Rough figures, taken from calculations and perturbed at random.

The approximate HSE06 hybrid DFT result for the ΔEm for 3D migration of Cr migration by the interstitial mechanism in SrTiO3 (I4/mcm, tetragonal, charge +2, unpaired electrons: 4) (remark: The search reached its limit of time before it had tried every likely hop, so a lower path is likelier than usual; The lowest form's or the saddle's largest moves, in the smaller cell and then in HSE06, add up to over 0.8 Å, so HSE06's value is less sure) is 2.16 eV.
When Cl migration by the interstitial mechanism in ZnSe (F-43m, zinc-blende, charge -1) is treated with approximate r2SCAN meta-GGA, the ΔEm for 3D migration is about 0.63 eV.
What does approximate r2SCAN meta-GGA give for the Em in the (0 0 1) plane of Be hopping between interstitial positions in wurtzite GaN (No. 186, 2+ charge state)? 1.0 eV.
The approximate HSE06 hybrid DFT ΔEm for 3D migration for Zn hopping between interstitial positions in zinc-blende AlAs (No. 216, neutral charge state) is about 1.31 eV.
For the Em along [0 0 1] for P hopping between interstitial positions in α-quartz GeO2 (No. 152, 5+ charge state), the approximate HSE06 hybrid DFT value is about 2.42 eV.
Within approximate r2SCAN meta-GGA, the Em in the (0 0 1) plane for vanadium hopping between interstitial positions in bulk 2H-MoS2 (No. 194, 2+ charge state, unpaired electrons: 3) (remark: r2SCAN's barrier changed by -0.14 eV from the smaller supercell to the larger, so it may not be converged in the cell's size) comes to about 0.86 eV.
With exchange and correlation described by approximate r2SCAN meta-GGA, the ΔEm for 3D migration for Be hopping between interstitial positions in zinc-blende CdTe (No. 216, 2+ charge state) is about 0.8 eV.
As for Si migration by the vacancy mechanism in AlN (P63mc, wurtzite, on Al's site, paired with a vacancy of Al, charge -2), the Em in the (0 0 1) plane with approximate r2SCAN meta-GGA comes out at 3.24 eV.
